Surrogate-model predictions

diamond-cubic germanium (#227), As-Pd pair (As_Ge–Pd_Ge) by ML-predicted HSE06 (remark: shallow levels aren't counted) → (-/0) thermodynamic transition level above the valence band edge 0.41 eV
hafnium zirconate (#7), F-Sc pair (F_O–Sc_Zr), an ordered alloy by surrogate HSE06 (remark: shallow levels aren't counted) → (0/+) thermodynamic transition level above the valence band edge 0.5 eV
β-gallium sesquioxide (#12), F-Fe pair (F_i–Fe_i) by ML-HSE06 (remark: shallow levels aren't counted) → (0/+) thermodynamic transition level above the valence band edge 2.58 eV
zinc-blende aluminium arsenide (#216), Be-Sr pair (Be_Al–Sr_Al) by estimated HSE06 (remark: shallow levels aren't counted) → (2-/-) thermodynamic transition level above the valence band edge 0.99 eV
alpha-tin(II) oxide (#129), Y-Co pair (Y_Sn–Co_i) by ML-HSE06 (remark: shallow levels aren't counted) → (2+/3+) thermodynamic transition level above the valence band edge 0.08 eV
polar orthorhombic hafnium(IV) oxide (#29), K-Y pair (K_Hf–Y_Hf) by ML-predicted HSE06 (remark: shallow levels aren't counted) → (4-/2-) thermodynamic transition level above the valence band edge 1.92 eV
α-Al2O3 (R-3c), Cu on Al's site next to W on Al's site by ML-predicted HSE06 (remark: shallow levels aren't counted) → (2-/-) thermodynamic transition level above the valence band edge 6.16 eV
2H-tungsten(IV) selenide, Al-Mg pair (Al_W–Mg_W) by estimated HSE06 (remark: shallow levels aren't counted) → (-/0) thermodynamic transition level above the valence band edge 0.36 eV